# A fitted model's guesses for possibly hypothetical materials (not first-principles results)

[ML-HSE06 + SOC] interface of InₓGa₁₋ₓAs (x = 0.6875) with In₀.₁₂₅Al₀.₄₃₇₅Ga₀.₄₃₇₅As, strained to InP (001) (remark: this method failed a lab check): valence band offset ΔE_v (positive if lower in In₀.₁₂₅Al₀.₄₃₇₅Ga₀.₄₃₇₅As) = 0.1 eV